Machine-learning estimates, not calculations

rhodium(001)–calcium fluoride (110) interface by ML-estimated r2SCAN+rVV10 (remark: this method failed a lab check: a work of adhesion's change between two substrates) → work of separation 0.72 J m-2
AuSn(10$\bar{1}$0) (P6$_3$/mmc) covered by beryllium(0001) (P6$_3$/mmc) by ML-estimated r2SCAN+rVV10 → work of separation 1.36 J m-2
V(110) on GeO2(101) (rutile structure) by ML-estimated r2SCAN+rVV10 (remark: this method failed a lab check: a work of adhesion's change between two substrates) → work of separation 5.23 J m-2
Fd-3m LaNi2(100) on Pm-3m VTc(111) by ML-estimated r2SCAN+rVV10 → work of separation 3.7 J m-2
InGaO$_3$(0001) (P6$_3$/mmc) covered by barium selenide (100) (Fm$\bar{3}$m) by ML-estimated r2SCAN+rVV10 → work of separation 0.69 J m-2
SrNbO$_3$(010) (Pnma) covered by ZrRh$_3$(100) (Pm$\bar{3}$m) by ML-estimated r2SCAN+rVV10 → work of separation 3.21 J m-2
hafnium carbide (100) (Fm$\bar{3}$m) covered by iridium oxide (100) (P4$_2$/mnm) by ML-estimated r2SCAN+rVV10 → work of separation 2.48 J m-2
molybdenum diselenide (0001) (P6$_3$/mmc) covered by lithium telluride (111) (Fm$\bar{3}$m) by ML-estimated r2SCAN+rVV10 → work of separation 0.32 J m-2
erbium(0001) (P6$_3$/mmc) covered by tantalum diantimonide (001) (C2/m) by ML-estimated r2SCAN+rVV10 → work of separation 3.27 J m-2
gallium arsenide (100) (F$\bar{4}$3m) covered by zirconium trialuminide (001) (I4/mmm) by ML-estimated r2SCAN+rVV10 (remark: this method failed a lab check: work of separation) → work of separation 1.94 J m-2
Ti$_2$InN(0001) (P6$_3$/mmc) covered by platinum(100) (Fm$\bar{3}$m) by ML-estimated r2SCAN+rVV10 → work of separation 6.96 J m-2
Pm-3m LuMg(111) on I-42m V3S(110) by ML-estimated r2SCAN+rVV10 → work of separation 2.53 J m-2
Cmc21 Cs2Se3(010) on P-421m BaTe3(001) by ML-estimated r2SCAN+rVV10 → work of separation 0.27 J m-2
iron rhodium (100) (Pm$\bar{3}$m) covered by Ta$_3$AlC$_2$(0001) (P6$_3$/mmc) by ML-estimated r2SCAN+rVV10 → work of separation 4.69 J m-2
thorium mononitride (100) (Fm$\bar{3}$m) covered by terbium arsenide (100) (Fm$\bar{3}$m) by ML-estimated r2SCAN+rVV10 → work of separation 1.45 J m-2
Fm-3m Au(110) on Pnma IrSi(010) by ML-estimated r2SCAN+rVV10 → work of separation 2.62 J m-2